At the ML-DFT (r2SCAN) level, SrVO3 on InAlAs2(001) shows an interface energy E_int of -1.00 J/m^2.

At the ML-r2SCAN+rVV10 level, Mg(0001) bonded to VN(110) (rock salt structure) (remark: this method failed a lab check) shows a separation work of 2.46 J/m^2.

At the ML-hybrid DFT (HSE06) level, substitutional Br on the Se site in Cd₃SeS₂ (space group No. 43) (remark: further charges may be stable) shows an E(0/−1) - E_VBM of 2.26 eV.

According to ML-r2SCAN+rVV10, the (210) OCuSi surface (space group No. 198) has an E_surf of 0.74 J/m^2.

According to ML-DFT (r2SCAN), the (11-20) surface of HoBiO3 (space group P63cm) (remark: 4f levels left out) has an ionization energy of 5.19 eV.

According to ML-r2SCAN with HSE06's shift, amorphous Nb36Ge34Co25La5 oxide (remark: a learned potential made the glass; this method failed a lab check) has a predicted optical band gap (Tauc) of 4.36 eV.

At the ML-r2SCAN with HSE06 band edges level, the AlN(0001̄)/Ta₃Sn interface (remark: this method failed a lab check) shows an Ec − EF at the interface of 2.20 eV.

According to ML-DFT (r2SCAN), Sc2RuNb2 (space group Immm) has a G of 45.9 GPa.

At the ML-r2SCAN+rVV10 with HSE06 band edges level, I-42d CdGeAs2(101) on P4/nmm AgLaOS(001), fit 3 shows a VBO (CdGeAs₂ relative to AgLaOS) of 0.30 eV.

At the ML-DFT (r2SCAN) level, Au₂ZnSnO₆ (space group No. 14) shows an electron effective mass m* of 1.41 m0.

According to ML-DFT (r2SCAN), trisilicon tetranitride (space group No. 159) has a total (electronic + ionic) dielectric constant of 7.4.

According to ML-DFT (r2SCAN), Ti4Si5 (space group P21/m) has a bulk resistivity at room temperature of 33.2 μΩ·cm.

At the ML-DFT (r2SCAN) level, Ca at infinite dilution in face-centered cubic gold shows an enthalpy of dissolution of the solute from its elemental form of -2.10 eV.

At the ML-r2SCAN+rVV10 level, Ac₆MnO₁₂ (space group No. 148) shows a predicted band gap of 0.00 eV.

According to ML-DFT (r2SCAN), the (121) surface of BaCeO3 (space group Pnma) has an ionization energy of 5.39 eV.

According to ML-r2SCAN+rVV10 with HSE06 band edges, a rhombohedral Ga₇Te₁₀(011̄2)/rhombohedral Sb₂Te₃(0001) heterostructure has a VBO (Ga₇Te₁₀ relative to Sb₂Te₃) of -0.22 eV.

At the ML-r2SCAN+rVV10 level, Ga4Ge2B2Se2S3 (space group I-42d) (at 300 K) shows a lattice thermal conductivity without isotope scattering of 11.4 W m-1 K-1.

At the ML-r2SCAN, quasi-harmonic to first order level, Ca2LuZnAs3 (space group P-3m1) shows a mean linear thermal expansion coefficient at 300 K from r2SCAN of 13.8 ppm/K.

According to ML-r2SCAN+rVV10, a trigonal PtSe₂(0001)/tetragonal TaO₂(101) stack, coincidence cell 3 (remark: this method failed a lab check) has an ideal work of separation (W_sep) of 1.07 J/m^2.

According to ML-r2SCAN+rVV10, P–Te–Se glass (3 at.% P, 18 at.% Te and 79 at.% Se) (remark: a learned potential made the glass) has a mass density of 4.51 g/cm³.

At the ML-DFT (r2SCAN) level, the (001) surface of Al4MoFe (space group C2/m) shows a r²SCAN ΔE_ads(S) of -2.18 eV.

At the ML-r2SCAN+rVV10 level, a neutral Sc vacancy defect in Sc₄Sn₂S₅O₅ (space group No. 12) (Sc-rich) shows a defect formation enthalpy ΔHf of 10.24 eV.

At the ML-hybrid DFT (HSE06) level, the (110) Fe₅O₆ surface (space group No. 12) (from the bulk band edges) shows an ionization energy of 5.03 eV.

At the ML-r2SCAN+rVV10 level, Mg(0001) bonded to Ni₂Si(210) (Co2Si structure) (remark: this method failed a lab check) shows a separation work of 2.41 J/m^2.